ML estimates (not calculations).

compound	symmetry	functional	result
CoWAs$_{2}$O$_{8}$	No. 11	ML-r2SCAN+U and HSE06	electronic part of the relative permittivity (ε$_{el}$) 3.8
NaCoTe$_{2}$O$_{8}$	No. 2	ML-hybrid DFT (HSE06)	electronic part of the relative permittivity (ε$_{el}$) 4.1
KLi3Al4Se6	Pmmn	ML-DFT (r2SCAN)	ε$_{∞}$ (r2SCAN) 5.0
Lu$_{3}$YCl$_{12}$	No. 167	ML-DFT (r2SCAN)	ε$_{∞}$ (r2SCAN) 2.9
ZnTbKTe$_{3}$	No. 63	ML-hybrid DFT (HSE06)	electronic part of the relative permittivity (ε$_{el}$) 6.2
Mn$_{3}$Mg$_{3}$S$_{2}$O$_{12}$	No. 5	ML-r2SCAN+U and HSE06	electronic part of the relative permittivity (ε$_{el}$) 2.9
PaAgNa$_{2}$S$_{4}$	No. 10	ML-DFT (r2SCAN)	ε$_{∞}$ (r2SCAN) 6.3
Li$_{16}$Ge$_{2}$B$_{2}$O$_{15}$	No. 58	ML-r2SCANh	electronic part of the relative permittivity (ε$_{el}$) 2.6
NiCu$_{2}$NaS$_{2}$O$_{9}$	No. 14	ML-r2SCAN+U and HSE06	electronic part of the relative permittivity (ε$_{el}$) 3.0
Cs3VO4	P63	ML-DFT (r2SCAN)	electronic part of the relative permittivity (ε$_{el}$) 2.9
TiAsO$_{4}$	No. 7	ML-HSE06, on the structure from r2SCAN+U	HSE06 electronic dielectric constant 4.1
BaSiF$_{6}$	No. 148	ML-DFT (r2SCAN)	ε$_{∞}$ (r2SCAN) 2.2
Cu12Al4Ge3SiS20	P1	ML-HSE06, on the structure from r2SCAN+rVV10	HSE06 electronic dielectric constant 6.9
SiNF	Pmn21	ML-r2SCAN and r2SCAN+rVV10	electronic part of the relative permittivity (ε$_{el}$) 2.8
FeMnF$_{7}$	No. 74	ML-hybrid DFT (HSE06)	electronic part of the relative permittivity (ε$_{el}$) 2.5
InCuO$_{2}$	No. 4	ML-DFT (r2SCAN)	ε$_{∞}$ (r2SCAN) 6.2